These calculated values have been blurred a little, so none is exact

crystal & symmetry & system & method & remark & result \\
\hline
C & Fd-3m & single C vacancy directly beside interstitial H & approximate HSE06 & - & energy gain upon v_C(-1) + H_i(0) → v_C–H_i(-1) 5.99 eV \\
monoclinic HfO2 & - & interstitial F next to interstitial H & approximate HSE06 & F_i–H_i can rearrange into a lower defect; F_i can rearrange into a lower defect & binding energy (positive if they attract) (F_i(-1) + H_i(+1) → F_i–H_i(0)) 0.7 eV \\
bixbyite In2O3 & - & Ge at an In site paired with a F atom at an interstitial site & approximate HSE06 & Ge_In–F_i can rearrange into a lower defect; F_i can rearrange into a lower defect & binding energy for Ge_In(+1) + F_i(0) → Ge_In–F_i(+1) 0.18 eV \\
wurtzite GaN & - & nearest-neighbor pair of a Ga atom at an interstitial site and Ca substituting for Ga & approximate HSE06 & - & pair binding energy (Ca_Ga(-1) + Ga_i(+3) → Ca_Ga–Ga_i(+2)) 3.28 eV \\
HfZrO4 & Pc & Ga occupying one Hf site next to the C_O substitutional defect, an ordered alloy & approximate HSE06 & - & binding energy, neutral complex from neutral partners 3.94 eV \\
monoclinic ZrO2 & P21/c & Si_Zr-Sr_Zr pair & approximate HSE06 & the host may rearrange around Si_Zr–Sr_Zr(0); the host may rearrange around Sr_Zr(0) & charge-neutral pair binding energy 1.45 eV \\
zinc-blende CdTe & - & P on Te's site next to a vacancy of Te & approximate HSE06 & - & neutral complex dissociation energy 1.36 eV \\